SrPd4In2 in I4/mmm, #139 was studied in ML-DFT-r2SCAN, where its ε2 at 0.75 eV excluding the intraband (Drude) term equals 40.0.
Na4TiO4 (sodium orthotitanate) in R-3c, #167 was studied in ML-DFT-HSE06, where its volume equals 14.4 Å3/atom.
Within ML-r2SCAN+U, Sr3Cr2ZrO9 in C2 is found to have a magnetic energy difference ΔE = E_other − EFM (lowest-energy other order) of -33 meV per magnetic atom.
Within ML-DFT-r2SCAN, Cs2Co3S4 in Ibam, #72 is found to have an ωLO,max at Γ of 343 cm⁻¹.